Surrogate-model predictions

With ML-predicted HSE06 hybrid DFT, we obtain for the As–La complex (As_{N}–La_{Ga}) in gallium nitride (remark: shallow levels aren't counted) a donor level (+1/0) above Ev of 0.77 eV. With ML-estimated HSE06 hybrid DFT, we obtain for the Mo–O complex (Mo_{Ge}–Oᵢ) in argutite (germania) (remark: shallow levels aren't counted) a transition level (+2/0) above Ev of 1.93 eV. Calculations on Ti on Hf's site next to interstitial N in HfSiO4 (I41/amd) with ML-estimated HSE06 hybrid DFT (remark: shallow levels aren't counted) yield a donor level (+1/0) above Ev of 2.71 eV. With surrogate HSE06 hybrid DFT, we obtain for B on Hf's site next to Sc on Hf's site in HfZrO4 (Pc) (an ordered alloy) a complex binding energy for B_{Hf}⁰ + Sc_{Hf}⁰ ⇌ (B_{Hf}–Sc_{Hf})⁰ (positive = bound) of 1.1 eV. With estimated r2SCAN meta-GGA, we obtain for migration of the He interstitial in gold a migration barrier of 0.19 eV. With surrogate HSE06 hybrid DFT, we obtain for the Fe–In complex (Fe_{La}–In_{La}) in hexagonal lanthana (P3̄m1, no. 164) (remark: shallow levels aren't counted) an acceptor level (0/−1) above Ev of 2.74 eV. Calculations on the C–Fe complex (C_{La}–Feᵢ) in rhombohedral perovskite LAO with ML-estimated HSE06 hybrid DFT yield a complex binding energy for C_{La}⁻³ + Feᵢ⁰ ⇌ (C_{La}–Feᵢ)⁻³ (positive = bound) of 2.77 eV. With estimated HSE06 hybrid DFT, we obtain for the F–W complex (F_{P}–W_{In}) in indium phosphide a complex binding energy for F_{P}⁰ + W_{In}⁺¹ ⇌ (F_{P}–W_{In})⁺¹ (positive = bound) of 1.06 eV. Calculations on the Bi–Cl complex (Bi_{Si}–Cl_{C}) in 4H-silicon carbide with estimated HSE06 hybrid DFT (remark: shallow levels aren't counted) yield a transition level (+4/+2) above Ev of 0.58 eV. With ML-estimated HSE06 hybrid DFT, we obtain for migration of the Si interstitial in lithium tantalate (R3c, no. 161) (rhombohedral, net charge +4) a migration barrier of 2.67 eV. With ML-estimated HSE06 hybrid DFT, we obtain for the Li–P complex (Li_{Si}–P_{N}) in sinoite (disilicon dinitride oxide) a complex binding energy for neutral defects (positive = bound) of 3.53 eV. With estimated HSE06 hybrid DFT, we obtain for the F–vacancy complex (F_{Se}–V_{Se}) in 2H-tungsten diselenide (remark: shallow levels aren't counted) an acceptor level (0/−1) above Ev of 1.09 eV. With ML-estimated r2SCAN meta-GGA, we obtain for migration of the Te interstitial in zirconium dioxide (P2₁/c, no. 14) (monoclinic, doubly negative) a migration barrier of 1.96 eV. With ML-estimated r2SCAN meta-GGA, we obtain for the P–vacancy pair moving on the C sublattice in tantalum carbide (Fm3̄m, no. 225) (rock-salt) a migration barrier of 3.94 eV. Calculations on Ge on Cu's site next to Li on Cu's site in Cu2O (Pn-3m) with ML-estimated HSE06 hybrid DFT (remark: shallow levels aren't counted) yield a donor level (+1/0) above Ev of 1.58 eV. With ML-estimated HSE06 hybrid DFT, we obtain for the Br–vacancy pair moving on the F sublattice in calcium fluoride (Fm3̄m, no. 225) (fluorite-type, triply positive) a migration barrier of 2.26 eV.